Approximate values from a learned model for real and hypothetical materials

ML-DFT-r2SCAN run on tetragonal Au6Ba5Bi14Ca2Mg2 [#115] finished: reflectance at the dip = 39 %